Throughout this document, values are a machine-learned model's estimates of what the named functional would produce, not calculations or measurements. Some random noise has been added.

In estimated r2SCAN+rVV10, the relaxed film-substrate work of separation associated with Cu(001) on MnP-type NiSi(011) with F at a dose of 9.8e14 cm^-2 where the two meet (remark: this method has passed no lab check, and failed one on pairs that react) is 0.62 J/m2.
Next is the Ir(001)/scheelite-type LiYF4(112) junction incorporating S at 3/4 monolayer coverage (remark: not checked against measurements), where estimated r2SCAN puts the relaxed work of separation (impurity left on the energetically preferred surface) at 0.1 J/m2.
For the relaxed separation work (lower of the values for leaving the impurity on the film or on the substrate) of the interface between Sn(100) and W-ended tungsten carbide-type WC(0001) containing F at a coverage of 0.70 ML (remark: not checked against measurements), estimated r2SCAN yields 0.8 J/m².
System: the W(110)/MoSi2(101) (molybdenum disilicide structure) stack with Cr at a dose of 1.3e15 cm^-2 between the layers (remark: this method has passed no lab check, and failed one on pairs that react); functional: estimated r2SCAN+rVV10; work of separation after relaxation: 4.94 J/m².
Estimated r2SCAN+rVV10 puts the relaxed separation energy per unit area for TeO2(101) (paratellurite structure) coated with Ag(111), with P at an areal density of 7.0 nm^-2 at the boundary (remark: this method failed a lab check: a work of adhesion's change between two substrates) at about 0.6 J/m2.
Using estimated r2SCAN+rVV10, we find that the work of separation (relaxed separated slabs minus the joined interface, per unit area, with the impurity on its preferred side) for W(110) on YF3(001) (β-YF3 structure) with 9.2 P atoms per square nanometre between them (remark: this method failed a lab check: a work of adhesion's change between two substrates) is about 0.5 J/m2.
The table lists the estimated r2SCAN+rVV10 work of separation (relaxed, with the impurity staying on whichever surface gives the lower energy) for the Au(111)/B-ended aluminium diboride-type TiB2(0001) interface after the addition of B at a dose of 1.8e14 cm^-2 (remark: this method has passed no lab check, and failed one on pairs that react) as 2.48 J/m2.
The table lists the estimated r2SCAN relaxed separation energy per unit area for the TiN(001)/B-ended MgB2(0001) (aluminium diboride structure) stack with 4.1e14 H atoms per square centimetre between the layers (remark: not checked against measurements) as 1.4 J/m2.
Question: For W(110)/X2 oxyorthosilicate-type Y2SiO5(-111) with an amount of Al equivalent to 3/4 ML between film and substrate (remark: this method failed a lab check: a work of adhesion's change between two substrates), what is the relaxed interfacial work of separation in estimated r2SCAN+rVV10? Answer: 1.9 J/m2.
Estimated separation energy per unit area (after relaxation, impurity kept on the side that minimizes the energy) for Os(0001) on GeO2(110) (rutile structure) with C at 1.4 atoms per nm² trapped beneath the film (remark: this method failed a lab check: a work of adhesion's change between two substrates) (estimated r2SCAN+rVV10): 1.4 J/m².
Estimated r2SCAN | a film of Re(0001) on Pb-ended tetragonal perovskite-type PbTiO3(100) with 0.40 ML of S at the interface (remark: not checked against measurements) | relaxed work of separation | about 0.3 J/m²
For the interfacial work of separation (both surfaces relaxed, impurity retained by the one that binds it more strongly) for Co(0001) on PtCoO2(01-12) (delafossite structure) with 2.9e14 N atoms per square centimetre where the two meet (remark: this method has passed no lab check, and failed one on pairs that react), the estimated r2SCAN+rVV10 value is 2.1 J/m².
For Ti(0001) bonded to Sr-ended orthorhombic perovskite-type SrHfO3(010) with B at a dose of 1.2e15 cm^-2 in between (remark: this method failed a lab check: a work of adhesion's change between two substrates), the relaxed work of separation (impurity left on the energetically preferred surface) expected from estimated r2SCAN+rVV10 is about 1.3 J/m².
We consider B-ended ScB2(11-21) (aluminium diboride structure) covered first with 2.9e14 N atoms per square centimetre and then with Sn(100) (remark: this method has passed no lab check, and failed one on pairs that react), for which the estimated r2SCAN+rVV10 relaxed film-substrate work of separation is 1.79 J/m².
